Estimates from a network trained on simulations for known or invented materials (not calculations)

We ran ML-r²SCAN on a single aluminum impurity atom in Ca (#229) and found that its solution enthalpy referenced to the pure solute element is 0.03 eV.
When a single silicon impurity atom in Ti (#213) is calculated with ML-r²SCAN, the solution enthalpy referenced to the pure solute element is -1.53 eV.
When a single vanadium impurity atom in beta-W is calculated with ML-r²SCAN, the solution enthalpy referenced to the pure solute element is -0.16 eV.
When a single tin impurity atom in body-centered cubic Nb is calculated with ML-r²SCAN, the solution enthalpy referenced to the pure solute element is -0.80 eV.